* YTiSb [P4/nmm]: ML-r2SCAN reflectance at 650 nm 43.0 %
* Nb-Rh-Zn compound Nb2RhZn [Pmmm, no. 47]: ML-r2SCAN reflectance at 650 nm 60.7 %
* YZn2In2 [I4/mmm]: ML-r2SCAN reflectance at 650 nm 59.3 %
* Ag-Ir-Mg compound Ag4Ir5Mg [P4/mmm, no. 123]: ML-r2SCAN reflectance at 650 nm 67.3 %
* La-Hf-Al compound LaHf2Al20 [Fd-3m, no. 227]: ML-r2SCAN reflectance at 650 nm 73.8 %
* Y-Ni-Ga-Al compound YNiGa2Al4 [P4/mmm, no. 123]: ML-r2SCAN reflectance at 650 nm 53.7 %
* Ti3HfMo2N6 (titanium hafnium molybdenum nitride) [C2/m, no. 12]: ML-r2SCAN reflectance at 650 nm 69.8 %
* La4Y4Ni18OsRu3 [P-3m1, no. 164]: ML-r2SCAN reflectance at 650 nm 60.4 %
* Nb-Co-Ga compound Nb12CoGa3 [Pmmm, no. 47]: ML-r2SCAN reflectance at 650 nm 64.8 %
* La6Zr6Ga22Rh7Au9 [Imm2, no. 44]: ML-r2SCAN reflectance at 650 nm 54.9 %
* LaAl4Si3 (lanthanum aluminum silicide) [P-3, no. 147]: ML-r2SCAN reflectance at 650 nm 54.0 %
* ScTiAg4Ga2 [P4/mmm]: ML-r2SCAN reflectance at 650 nm 49.0 %
* Ba4Al3Mn [Cmmm]: ML-r2SCAN reflectance at 650 nm 48.8 %
* Ta5Al3Co2Ge2 [P4/mmm]: ML-r2SCAN reflectance at 650 nm 53.8 %
* Nd2SnSb4 [P-4m2]: ML-r²SCAN+rVV10 reflectance at 650 nm 47.7 %
* Sr-Hf-Zr-Sn compound SrHfZrSn2 [I-4m2, no. 119]: ML-r2SCAN reflectance at 650 nm 44.9 %